At the ML-DFT-r2SCAN level, BiIrO3 (No. 148) shows a Curie Weiss temperature of -7 K.